{"compound": "Zn5N", "space_group": "C2/m, no. 12", "method": "ML-r2SCAN", "heat of formation [eV/atom]": 0.0}
{"compound": "Pb0.5Sr0.5TiO3/PbGeO3 interface on a (001) LSAT substrate", "method": "an ML model of a dielectric-dependent hybrid with spin–orbit coupling", "remark": "this method failed a lab check", "electron barrier from Sr0.5Pb0.5TiO3 into PbGeO3 [eV]": -1.9}
{"compound": "glassy Se0.64As0.23Ge0.13", "method": "ML-r2SCAN+rVV10", "remark": "a learned potential made the glass", "gravimetric density [g/cm3]": 4.3}
{"compound": "Ca2In on GaN(000-1)", "method": "ML-r2SCAN with HSE06 band edges", "remark": "this method failed a lab check", "ΦBn [eV]": 0.9}